These calculated values have been blurred a little, so none is exact

We ran approximate HSE06 on the Si<sub>Hf</sub>-C<sub>O</sub> complex in ferroelectric orthorhombic HfO<sub>2</sub> (remark: the host may rearrange around C_O–Si_Hf(+6); C_O–Si_Hf(+6) may not be converged; the host may rearrange around C_O(+6); C_O(+6) may not be converged) and found that its association energy (C<sub>O</sub> (q = +6) + Si<sub>Hf</sub> (q = 0) → (C<sub>O</sub>-Si<sub>Hf</sub>) (q = +6), isolated defects minus complex) is 2.71 eV.